Learned estimates of DFT results for possibly hypothetical materials (not first-principles results):

ML-r²SCAN with HSE06's shift run on amorphous Si70Ge30 oxynitride with 30% N (remark: a learned potential made the glass; this method failed a lab check) finished: predicted optical band gap Eg from the Tauc plot = 4.54 eV
an ML model of a dielectric-dependent hybrid + spin-orbit coupling run on NaSbO3/KNb0.25Ta0.75O3 heterojunction, coherently strained to (001)-oriented K0.5Na0.5NbO3 (remark: this method failed a lab check) finished: valence band offset ΔEv (positive if lower in KTa0.75Nb0.25O3) = -0.47 eV
ML-r²SCAN run on LiIn7Al2 (I4/mmm, tetragonal), (001)-oriented surface finished: surface energy σ = 0.48 J/m2
ML-r²SCAN+rVV10 run on V3NbO10 (P4/n, tetragonal), (112)-oriented surface finished: VBM depth below vacuum = 8.13 eV
ML-HSE run on CdSn2O5 (Cmcm, orthorhombic), (110)-oriented surface, from the bulk band edges finished: VBM depth below vacuum = 7.26 eV
ML-HSE run on Cd2MoPHO6 (I-43m, cubic) finished: predicted band gap = 2.64 eV
ML-r²SCAN+rVV10 with HSE06 band edges run on RuAl (110) on YVO4 (100) finished: electron injection barrier = 0.41 eV
ML-r²SCAN run on amorphous Cu38B26Zr24Fe12 (remark: a learned potential made the glass; the modulus is about 15% above a fully relaxed glass's) finished: modulus of elasticity = 128 GPa
ML-r²SCAN run on OsS2 (Pnnm, orthorhombic) finished: ε_inf = 14.5
ML-r²SCAN run on C22H18Br4O4 (C2/m, monoclinic) finished: average linear thermal expansion coefficient at room temperature = 21.5 ppm/°C
ML-r²SCAN+rVV10 with HSE06 band edges run on R-3m CdCl2 (0001)/P63mc CdS (10-10) heterointerface finished: valence band offset ΔEv (positive if lower in CdS) = -2.30 eV
ML-HSE run on Ba2AgSbO6 (I4/m) finished: predicted band gap = 1.92 eV